Estimated by a model fitted to DFT

fcc Pt(111)/monoclinic CoGe(100); surrogate r2SCAN+rVV10; work of separation: 3.7 J m⁻²
cubic YSb(100)/tetragonal CdZnTe2(001) [zincblende (100)]; surrogate r2SCAN+rVV10 (remark: this method failed a lab check: work of separation); work of separation: 1 J m⁻²